Learned estimates of DFT results for real and hypothetical materials:

compound  space group  system  functional  result
CaMg3(CO3)4  R32  at 300 K  ML-r²SCAN  lattice thermal conductivity without isotope scattering 4 W m⁻¹ K⁻¹
Ba2Ca3Zn4Se7S2  Cmc21  -  ML-r²SCAN+rVV10  isotopically pure average lattice thermal conductivity at 300 K (r2SCAN, BTE) 1.5 W m⁻¹ K⁻¹
Sn₂HoSr₂KS₆  R3̄m, No. 166  temperature: 300  ML-r²SCAN  isotopically pure average lattice thermal conductivity at 300 K (r2SCAN, BTE) 1.5 W m⁻¹ K⁻¹
CaBi2Se4  Imma  at 300 K  ML-r²SCAN+rVV10  lattice thermal conductivity without isotope scattering 1.6 W m⁻¹ K⁻¹
Cs3KCu2P2  Pm  at 300 K  ML-r²SCAN+rVV10  lattice thermal conductivity without isotope scattering 0.7 W m⁻¹ K⁻¹
La$_{2}$MnS$_{4}$  P2$_{1}$/c  T = 300 K  ML-r²SCAN  lattice thermal conductivity without isotope scattering 1.1 W m⁻¹ K⁻¹
Os$_{2}$HfSi  Fm$\bar{3}$m  T = 300 K  ML-r²SCAN  lattice thermal conductivity without isotope scattering 18 W m⁻¹ K⁻¹
Rb$_{2}$LiVO$_{4}$  P2$_{1}$/c  temperature: 300  ML-r²SCAN  isotopically pure average lattice thermal conductivity at 300 K (r2SCAN, BTE) 0.7 W m⁻¹ K⁻¹
LiHg$_{2}$InTe$_{4}$  I$\bar{4}$2m  temperature: 300  ML-r²SCAN+rVV10  isotopically pure average lattice thermal conductivity at 300 K (r2SCAN, BTE) 0.7 W m⁻¹ K⁻¹
NiGeO$_{3}$  R$\bar{3}$  -  ML-r²SCAN+rVV10  isotopically pure average lattice thermal conductivity at 300 K (r2SCAN, BTE) 21 W m⁻¹ K⁻¹
Sr$_{6}$InCr(YO$_{3}$)$_{6}$  P2$_{1}$  T = 300 K  ML-r²SCAN+U  lattice thermal conductivity without isotope scattering 2.3 W m⁻¹ K⁻¹
OsAsTe  P2$_{1}$/c  T = 300 K  ML-r²SCAN  lattice thermal conductivity without isotope scattering 26 W m⁻¹ K⁻¹
Cs$_{2}$InSb$_{2}$ClO$_{7}$  P2$_{1}$2$_{1}$2  T = 300 K  ML-r²SCAN  lattice thermal conductivity without isotope scattering 0.9 W m⁻¹ K⁻¹
Rb2Ni(CO3)2  R-3m  at 300 K  ML-r²SCAN  lattice thermal conductivity without isotope scattering 2.1 W m⁻¹ K⁻¹
HfTi$_{3}$O$_{8}$  P4$_{2}$/mnm  temperature: 300  ML-r²SCAN  isotopically pure average lattice thermal conductivity at 300 K (r2SCAN, BTE) 4 W m⁻¹ K⁻¹
Mg4AlFeTe6  R3m  at 300 K  ML-r²SCAN  lattice thermal conductivity without isotope scattering 5 W m⁻¹ K⁻¹
AgCuF$_{3}$  C2/m  T = 300 K  ML-r²SCAN+U  lattice thermal conductivity without isotope scattering 1.1 W m⁻¹ K⁻¹
Y2Mg6Te6Se3  P3m1  at 300 K  ML-r²SCAN+rVV10  lattice thermal conductivity without isotope scattering 5 W m⁻¹ K⁻¹
Cd$_{2}$Pd$_{3}$O$_{8}$  C2/m  T = 300 K  ML-r²SCAN+U  lattice thermal conductivity without isotope scattering 13 W m⁻¹ K⁻¹
NiAl$_{2}$GeO$_{6}$  C2/c  T = 300 K  ML-r²SCAN  lattice thermal conductivity without isotope scattering 19 W m⁻¹ K⁻¹
Co$_{2}$Cu$_{3}$Sn$_{3}$As$_{3}$Se$_{9}$  P2$_{1}$/m  -  ML-r²SCAN  isotopically pure average lattice thermal conductivity at 300 K (r2SCAN, BTE) 0.9 W m⁻¹ K⁻¹
Mg$_{3}$Ga$_{2}$S$_{6}$  R3  T = 300 K  ML-r²SCAN  lattice thermal conductivity without isotope scattering 7 W m⁻¹ K⁻¹
Ba$_{3}$Zn$_{2}$Fe$_{12}$CuO$_{24}$  P$\bar{1}$  T = 300 K  ML-r²SCAN+U  lattice thermal conductivity without isotope scattering 3 W m⁻¹ K⁻¹
YAl$_{3}$N$_{4}$  Cm  -  ML-r²SCAN  isotopically pure average lattice thermal conductivity at 300 K (r2SCAN, BTE) 27 W m⁻¹ K⁻¹